{"compound": "monoclinic LaHf6In7Pt10", "space_group": "P2", "method": "ML-r²SCAN", "(ρλ)_max (worst transport axis) [×10⁻¹⁶ Ω m²]": 88}
{"compound": "tetragonal TiGaFe8Rh16", "space_group": "P4mm", "method": "ML-r²SCAN", "(ρλ)_max (worst transport axis) [×10⁻¹⁶ Ω m²]": 25}
{"compound": "tetragonal HfGaNi2", "space_group": "I4/mmm", "method": "ML-r²SCAN", "(ρλ)_max (worst transport axis) [×10⁻¹⁶ Ω m²]": 19}
{"compound": "hexagonal MnNi2Ga2", "space_group": "P-6m2", "method": "ML-r²SCAN", "(ρλ)_max (worst transport axis) [×10⁻¹⁶ Ω m²]": 16}
{"compound": "Ti5RuRh4", "space_group": "P2/m", "method": "ML-r²SCAN", "(ρλ)_max (worst transport axis) [×10⁻¹⁶ Ω m²]": 14}
{"compound": "MnFe2Pd5", "space_group": "Pbam", "method": "ML-r²SCAN", "(ρλ)_max (worst transport axis) [×10⁻¹⁶ Ω m²]": 19}
{"compound": "Sc3Ir2Pd", "space_group": "P4/mmm", "method": "ML-r²SCAN", "(ρλ)_max (worst transport axis) [×10⁻¹⁶ Ω m²]": 23}
{"compound": "Rh3PtGa4", "space_group": "C2/m", "method": "ML-r²SCAN", "(ρλ)_max (worst transport axis) [×10⁻¹⁶ Ω m²]": 21}
{"compound": "tetragonal La2VRh", "space_group": "P4/mmm", "method": "ML-r²SCAN", "(ρλ)_max (worst transport axis) [×10⁻¹⁶ Ω m²]": 29}
{"compound": "Ca2SnBi5", "space_group": "Cmmm", "method": "ML-r²SCAN+rVV10", "(ρλ)_max (worst transport axis) [×10⁻¹⁶ Ω m²]": 14}
{"compound": "triclinic YAl11Fe12Co4", "space_group": "P-1", "method": "ML-r²SCAN", "(ρλ)_max (worst transport axis) [×10⁻¹⁶ Ω m²]": 28}
{"compound": "orthorhombic SrIrP2", "space_group": "Cmcm", "method": "ML-r²SCAN", "(ρλ)_max (worst transport axis) [×10⁻¹⁶ Ω m²]": 41}
{"compound": "hexagonal Ac6GaTe2", "space_group": "P-62m", "method": "ML-r²SCAN+rVV10", "(ρλ)_max (worst transport axis) [×10⁻¹⁶ Ω m²]": 50}
{"compound": "Sr2PtCu3Ge4", "space_group": "P-4m2", "method": "ML-r²SCAN", "(ρλ)_max (worst transport axis) [×10⁻¹⁶ Ω m²]": 33}
{"compound": "orthorhombic La2Co4GaSi3", "space_group": "Cmmm", "method": "ML-r²SCAN", "(ρλ)_max (worst transport axis) [×10⁻¹⁶ Ω m²]": 30}
{"compound": "tetragonal Al3Ni12Pd", "space_group": "P4/mmm", "method": "ML-r²SCAN", "(ρλ)_max (worst transport axis) [×10⁻¹⁶ Ω m²]": 17}
{"compound": "tetragonal AlSn6", "space_group": "P4/mmm", "method": "ML-r²SCAN", "(ρλ)_max (worst transport axis) [×10⁻¹⁶ Ω m²]": 11}
{"compound": "tetragonal YInAu", "space_group": "I4/mmm", "method": "ML-r²SCAN", "(ρλ)_max (worst transport axis) [×10⁻¹⁶ Ω m²]": 46}
{"compound": "monoclinic Pt3CuTe", "space_group": "P21/m", "method": "ML-r²SCAN", "(ρλ)_max (worst transport axis) [×10⁻¹⁶ Ω m²]": 25}
{"compound": "monoclinic Sc6Sb3Nb2Se", "space_group": "C2/m", "method": "ML-r²SCAN", "(ρλ)_max (worst transport axis) [×10⁻¹⁶ Ω m²]": 48}
{"compound": "hexagonal Mg2Ni12Ru7", "space_group": "P-6", "method": "ML-r²SCAN", "(ρλ)_max (worst transport axis) [×10⁻¹⁶ Ω m²]": 25}
{"compound": "LaMo6S8", "space_group": "R-3", "method": "ML-r²SCAN", "(ρλ)_max (worst transport axis) [×10⁻¹⁶ Ω m²]": 88}
{"compound": "hexagonal CaIn", "space_group": "P-62m", "method": "ML-r²SCAN+rVV10", "(ρλ)_max (worst transport axis) [×10⁻¹⁶ Ω m²]": 73}
{"compound": "orthorhombic Zr3Ta3Nb2W2", "space_group": "Cmcm", "method": "ML-r²SCAN", "(ρλ)_max (worst transport axis) [×10⁻¹⁶ Ω m²]": 14}